Rough figures, taken from calculations and perturbed at random

AlN, Ca–S complex (CaAl–SN) | approximate HSE | transition level above valence band (+1/0) 1.15 eV
4H-SiC (P63mc), C on Si's site next to vanadium (V, which isn't a vacancy) on Si's site | approximate HSE | transition level above valence band (+1/0) 0.81 eV
diamond cubic Si (Fd-3m), Au on Si's site next to P on Si's site | approximate HSE | transition level above valence band (0/-1) 0.65 eV
monoclinic ZrO2 (P21/c), Si on Zr's site next to Sr on Zr's site | approximate HSE (remark: the host may rearrange around Si_Zr–Sr_Zr(0)) | transition level above valence band (0/-2) 1.35 eV